ML estimates for known or invented materials:

With ML-r2SCAN with HSE06's shift, we obtain for melt-quenched amorphous Al0.65Te0.35O1.675 (remark: a learned potential made the glass; this method failed a lab check) an estimated Tauc-plot optical bandgap of 4.04 eV. Calculations on melt-quenched amorphous Hf0.77W0.23O2.23 with ML-r2SCAN with HSE06's shift (remark: a learned potential made the glass; this method failed a lab check) yield an estimated Tauc-plot optical bandgap of 4.16 eV. Calculations on amorphous Ta51Nb36Cu13 oxide with ML-r2SCAN with HSE06's shift (remark: a learned potential made the glass; this method failed a lab check) yield an estimated Tauc-plot optical bandgap of 4.17 eV. With ML-r2SCAN with HSE06's shift, we obtain for melt-quenched amorphous Ge41S36Si23 (remark: a learned potential made the glass; this method failed a lab check) an estimated Tauc-plot optical bandgap of 0.99 eV. Calculations on melt-quenched amorphous HfZrSiOxNy (Hf:Zr:Si = 44:33:23, O:N = 70:30) with ML-r2SCAN with HSE06's shift (remark: a learned potential made the glass; this method failed a lab check) yield an estimated Tauc-plot optical bandgap of 3.73 eV. With ML-r2SCAN with HSE06's shift, we obtain for melt-quenched amorphous AlSiOxNy (Al:Si = 74:26, O:N = 84:16) (remark: a learned potential made the glass; this method failed a lab check) an estimated Tauc-plot optical bandgap of 5.39 eV. With ML-r2SCAN with HSE06's shift, we obtain for amorphous Ge68Ag8Te24 (remark: a learned potential made the glass; this method failed a lab check) an estimated Tauc-plot optical bandgap of 0.27 eV. Calculations on melt-quenched amorphous Ta0.57Hf0.37La0.06O2.255 with ML-r2SCAN with HSE06's shift (remark: a learned potential made the glass; this method failed a lab check) yield an estimated Tauc-plot optical bandgap of 4.82 eV. Calculations on melt-quenched amorphous As29P5S34Se32 with ML-r2SCAN with HSE06's shift (remark: a learned potential made the glass; this method failed a lab check) yield an estimated Tauc-plot optical bandgap of 1.83 eV. Calculations on melt-quenched amorphous ZrTiBOxNy (Zr:Ti:B = 40:34:26, O:N = 56:44) with ML-r2SCAN with HSE06's shift (remark: a learned potential made the glass; this method failed a lab check) yield an estimated Tauc-plot optical bandgap of 3.14 eV. Calculations on melt-quenched amorphous ZrSiOxNy (Zr:Si = 80:20, O:N = 84:16) with ML-r2SCAN with HSE06's shift (remark: a learned potential made the glass; this method failed a lab check) yield an estimated Tauc-plot optical bandgap of 3.99 eV. Calculations on melt-quenched amorphous Si0.41La0.35Ba0.24O1.585 with ML-r2SCAN with HSE06's shift (remark: a learned potential made the glass; this method failed a lab check) yield an estimated Tauc-plot optical bandgap of 5.87 eV. Calculations on amorphous Si89Mg11 oxynitride with 11% N with ML-r2SCAN with HSE06's shift (remark: a learned potential made the glass; this method failed a lab check) yield an estimated Tauc-plot optical bandgap of 6.26 eV. Calculations on melt-quenched amorphous Ta0.45Si0.34Nb0.21O2.33 with ML-r2SCAN with HSE06's shift (remark: a learned potential made the glass; this method failed a lab check) yield an estimated Tauc-plot optical bandgap of 4.59 eV. With ML-r2SCAN with HSE06's shift, we obtain for melt-quenched amorphous Ge31Se5Te64 (remark: a learned potential made the glass; this method failed a lab check) an estimated Tauc-plot optical bandgap of 0.54 eV. Calculations on melt-quenched amorphous SiLaOxNy (Si:La = 89:11, O:N = 90:10) with ML-r2SCAN with HSE06's shift (remark: a learned potential made the glass; this method failed a lab check) yield an estimated Tauc-plot optical bandgap of 5.99 eV. With ML-r2SCAN with HSE06's shift, we obtain for melt-quenched amorphous SiSrGaBOxNy (Si:Sr:Ga:B = 34:30:18:18, O:N = 56:44) (remark: a learned potential made the glass; this method failed a lab check) an estimated Tauc-plot optical bandgap of 4.23 eV. Calculations on amorphous Al56Ti44 oxide with ML-r2SCAN with HSE06's shift (remark: a learned potential made the glass; this method failed a lab check) yield an estimated Tauc-plot optical bandgap of 4.22 eV. Calculations on melt-quenched amorphous As17Ge35Sb10Se38 with ML-r2SCAN with HSE06's shift (remark: a learned potential made the glass; this method failed a lab check) yield an estimated Tauc-plot optical bandgap of 0.76 eV. Calculations on amorphous Hf43Si40Al9Ti8 oxide with ML-r2SCAN with HSE06's shift (remark: a learned potential made the glass; this method failed a lab check) yield an estimated Tauc-plot optical bandgap of 4.56 eV. With ML-r2SCAN with HSE06's shift, we obtain for melt-quenched amorphous Zn0.55P0.45O1.675 (remark: a learned potential made the glass; this method failed a lab check) an estimated Tauc-plot optical bandgap of 4.81 eV. Calculations on melt-quenched amorphous AlZrBSiOxNy (Al:Zr:B:Si = 29:27:24:20, O:N = 55:45) with ML-r2SCAN with HSE06's shift (remark: a learned potential made the glass; this method failed a lab check) yield an estimated Tauc-plot optical bandgap of 3.80 eV. With ML-r2SCAN with HSE06's shift, we obtain for melt-quenched amorphous Si0.35B0.35Ba0.3O1.525 (remark: a learned potential made the glass; this method failed a lab check) an estimated Tauc-plot optical bandgap of 6.41 eV. Calculations on amorphous Na40Zr38Ta22 oxide with ML-r2SCAN with HSE06's shift (remark: a learned potential made the glass; this method failed a lab check) yield an estimated Tauc-plot optical bandgap of 5.07 eV. Calculations on melt-quenched amorphous Hf0.57Ti0.25Sr0.18O1.82 with ML-r2SCAN with HSE06's shift (remark: a learned potential made the glass; this method failed a lab check) yield an estimated Tauc-plot optical bandgap of 4.48 eV. Calculations on amorphous Hf88Y12 oxynitride with 47% N with ML-r2SCAN with HSE06's shift (remark: a learned potential made the glass; this method failed a lab check) yield an estimated Tauc-plot optical bandgap of 3.27 eV. With ML-r2SCAN with HSE06's shift, we obtain for amorphous Zr77Al23 oxynitride with 44% N (remark: a learned potential made the glass; this method failed a lab check) an estimated Tauc-plot optical bandgap of 3.24 eV. Calculations on melt-quenched amorphous Nb0.79Ge0.21O2.395 with ML-r2SCAN with HSE06's shift (remark: a learned potential made the glass; this method failed a lab check) yield an estimated Tauc-plot optical bandgap of 4.28 eV. Calculations on melt-quenched amorphous La53Te47 with ML-r2SCAN with HSE06's shift (remark: a learned potential made the glass; this method failed a lab check) yield an estimated Tauc-plot optical bandgap of 2.25 eV. With ML-r2SCAN with HSE06's shift, we obtain for melt-quenched amorphous AlSiOxNy (Al:Si = 61:39, O:N = 54:46) (remark: a learned potential made the glass; this method failed a lab check) an estimated Tauc-plot optical bandgap of 4.90 eV. With ML-r2SCAN with HSE06's shift, we obtain for melt-quenched amorphous SiTaOxNy (Si:Ta = 63:37, O:N = 80:20) (remark: a learned potential made the glass; this method failed a lab check) an estimated Tauc-plot optical bandgap of 4.04 eV. Calculations on melt-quenched amorphous AlLaOxNy (Al:La = 84:16, O:N = 82:18) with ML-r2SCAN with HSE06's shift (remark: a learned potential made the glass; this method failed a lab check) yield an estimated Tauc-plot optical bandgap of 5.05 eV.